Estimated by a model fitted to DFT

1. TaN(11-20) [P-62m]/tetragonal CuAl2(211): ML-r²SCAN+rVV10 interface separation energy 2.1 J/m^2
2. rhombohedral BaNiF6(11-20)/orthorhombic CdP2(110): ML-r²SCAN+rVV10 interface separation energy 1 J/m^2
3. CaFe2O4-type SrY2O4(001)/trigonal La2O2S(0001): ML-r²SCAN+rVV10 interface separation energy 1.2 J/m^2
4. Pnma IrGe(001) on P63/mmc Re(0001): ML-r²SCAN+rVV10 interface separation energy 3.7 J/m^2
5. Pm-3m Ti3AlN(100) on P63/mmc AuSn(10-11): ML-r²SCAN+rVV10 interface separation energy 2.5 J/m^2
6. orthorhombic RuB2(110)/hexagonal Hf(0001): ML-r²SCAN+rVV10 interface separation energy 5.5 J/m^2
7. Pnma NiSi(011) on I4/mmm Sr4P2O(110): ML-r²SCAN+rVV10 (remark: this method failed a lab check: work of separation) interface separation energy 1.2 J/m^2
8. bcc Cr(110)/rhombohedral CuAlO2(01-12): ML-r²SCAN+rVV10 (remark: this method failed a lab check: work of separation) interface separation energy 1.9 J/m^2
9. orthorhombic MoGe2(001)/hexagonal Nb2GaC(10-10): ML-r²SCAN+rVV10 interface separation energy 2.7 J/m^2
10. NiAl(110) bonded to C49-structured TiSi2(001): ML-r²SCAN+rVV10 (remark: this method has passed no lab check, and failed one on pairs that react) work of interfacial separation per unit area 2.8 J/m^2
11. orthorhombic ScGe(010)/orthorhombic Ti9Se2(010): ML-r²SCAN+rVV10 interface separation energy 1.9 J/m^2
12. P4/nmm TaMoN(001) on F-43m CdSe(100): ML-r²SCAN+rVV10 (remark: this method failed a lab check: work of separation) interface separation energy 1 J/m^2
13. CoAl(110) bonded to TaC(110): ML-r²SCAN+rVV10 (remark: this method has passed no lab check, and failed one on pairs that react) work of interfacial separation per unit area 4.1 J/m^2
14. orthorhombic PdGe(101)/cotunnite-type BaH2(011): ML-r²SCAN+rVV10 (remark: this method failed a lab check: work of separation) interface separation energy 1.3 J/m^2
15. cubic MgS(100)/rhombohedral LaAlO3(01-12): ML-r²SCAN+rVV10 interface separation energy 1.1 J/m^2
16. CuAu-type NbIr(101)/tetragonal Sn(110): ML-r²SCAN+rVV10 interface separation energy 2.5 J/m^2
17. rhombohedral RbSmS2(0001)/zircon-type CaCrO4(100): ML-r²SCAN+rVV10 interface separation energy 0.3 J/m^2
18. hexagonal PdTe(10-10)/chalcopyrite CaGeN2(001): ML-r²SCAN+rVV10 (remark: this method failed a lab check: work of separation) interface separation energy 0.9 J/m^2
19. cubic ZrMo2(100)/hexagonal PtSn(10-10): ML-r²SCAN+rVV10 interface separation energy 3.5 J/m^2
20. Cmcm ZrTe5(010) on P6222 NbSi2(10-10): ML-r²SCAN+rVV10 interface separation energy 1.2 J/m^2
21. P63/mmc Ti2GaC(0001) on Pm-3m RuAl(110): ML-r²SCAN+rVV10 interface separation energy 5.2 J/m^2
22. cubic YbHg(110)/cubic YB6(110): ML-r²SCAN+rVV10 interface separation energy 2.6 J/m^2
23. Sn(100) bonded to PbWO4(001): ML-r²SCAN+rVV10 (remark: this method failed a lab check: a work of adhesion's change between two substrates) work of interfacial separation per unit area 0.4 J/m^2
24. orthorhombic CrB(021)/tetragonal TiSb2(112): ML-r²SCAN+rVV10 interface separation energy 3.8 J/m^2